Estimates for ideal, clean interfaces

hexagonal Zr(10-10) on top of rutile-type IrO2(101) by ML-r²SCAN+rVV10 -> work of separation 6.5 J/m²
Zn(0001)/SrO(001) (rock salt structure) by ML-r²SCAN+rVV10 (remark: this method failed a lab check: a work of adhesion's change between two substrates) -> work of separation 0.8 J/m²
cubic TiC(100) on top of MAX-phase Ti2GaN(0001) by ML-r²SCAN+rVV10 -> work of separation 4.4 J/m²
orthorhombic ZrSi(001) on top of trigonal BaMg2P2(0001) by ML-r²SCAN+rVV10 (remark: this method failed a lab check: work of separation) -> work of separation 1.2 J/m²
hexagonal MgB2(10-11) on top of orthorhombic CrSBr(001) by ML-r²SCAN+rVV10 (remark: this method failed a lab check: work of separation) -> work of separation 0.4 J/m²
rhombohedral Bi4Te3(10-14) on top of trigonal Li2ZrF6(10-10) by ML-r²SCAN+rVV10 -> work of separation 0.2 J/m²
RuAl(110)/LaInO3(001) (orthorhombic perovskite structure) by ML-r²SCAN+rVV10 (remark: this method failed a lab check: a work of adhesion's change between two substrates) -> work of separation 2.2 J/m²
Ag(001) on ZrC(001) (rock salt structure) by ML-r²SCAN+rVV10 (remark: this method has passed no lab check, and failed one on pairs that react) -> work of separation 1.5 J/m²